Estimates from a network trained on simulations for real and hypothetical materials (not simulated directly)

## Zr (zirconium) (Im-3m, no. 229), (321) slab
ML-r2SCAN meta-GGA results
work function: 3.51 eV

## crystalline Ru$_3$Au/Al$_2$O$_3$ interface, interfacial oxygen 4.5 nm⁻²
ML-r2SCAN meta-GGA results
remark: a learned potential made the glass; this method failed a lab check
metal gate effective work function: 5.80 eV

## Co$_{12}$Pd$_4$N$_3$ (P4/mmm, no. 123)
ML-DFT (PBEsol) results
enthalpy of formation: -0.04 eV atom⁻¹

## KTaOCl4 (C2)
ML-r2SCAN meta-GGA results
high-frequency dielectric constant ε$_∞$: 3.22

## amorphous Al46Hf34Y20 oxide
ML-r²SCAN with HSE06's shift results
remark: a learned potential made the glass; this method failed a lab check
estimated Tauc bandgap E$_g$: 5.76 eV

## LaPt$_2$GaAl (P4/nmm, no. 129), neutral $\mathrm{V_{La}}$, μ_La at the La-rich limit
ML-r2SCAN meta-GGA results
defect formation energy: 4.34 eV

## Os(0001) on CaZrO3(001) (orthorhombic perovskite structure)
ML-r²SCAN+rVV10 results
remark: this method failed a lab check
work of separation: 1.65 J/m²

## Co$_5$Ni$_2$ (C2/m, no. 12), (110) slab
ML-r2SCAN meta-GGA results
work function: 4.51 eV